# Machine-learning estimates for real and hypothetical materials

Q: What does ML-r²SCAN give for the CuIrOs(021) surface (Cmcm)?
A: The E_vac − E_F is 4.96 eV.

Task: estimate the ML-r²SCAN+rVV10 result for IH₄C₂HO₄ (P2₁/c).
Answer: average electron effective mass 3.5 m0

Q: What does ML-r²SCAN+rVV10 give for Si–Zr–O–N glass (34.5 at.% Si, 1.4 at.% Zr, 48.7 at.% O and 15.4 at.% N) (remark: a learned potential made the glass)?
A: The energy of formation ΔE_f is -2.44 eV per atom.

Task: estimate the ML-GW (G0W0 from r²SCAN) result for Y₂Sr₂O₅ (C2/m).
Answer: estimated bandgap 5.83 eV

Task: estimate the ML model of a learned potential result for amorphous Si83Y12Ti5 oxide.
Answer: mass density ρ_m 2.50 g/cm^3

Q: What does ML-r²SCAN give for the dilute limit of Sc doping in elemental manganese (P4₁32)?
A: The solution energy referenced to the solute's elemental chemical potential is 0.10 eV.

Q: What does ML-r²SCAN give for Ga₁₂MnY₃ (P4/mmm)?
A: The estimated bandgap is 0.00 eV.

Q: What does ML-rev-vdW-DF2 give for In₄Te₂S (R3̄m)?
A: The estimated bandgap is 0.00 eV.

Task: estimate the ML-r²SCAN+rVV10 result for PaSbO5 (Pmma) (temperature: 300).
Answer: r2SCAN-BTE orientationally averaged lattice thermal conductivity at 300 K in the isotopically pure limit 11.5 W m⁻¹ K⁻¹

Task: estimate the ML-r²SCAN result for ZnMgNa₂P₂ (Pna2₁).
Answer: bulk modulus B_0 47.4 GPa

Task: estimate the ML-HSE06 result for PaSc₇Ag₇AcSr₁₆O₄₈ (P1).
Answer: estimated bandgap 2.52 eV

Q: What does ML-HSE06 with spin-orbit coupling where it matters, over all directions give for Ca₂Ge₂Te₉As₇P₃ (C2)?
A: The average electron effective mass is 0.36 m0.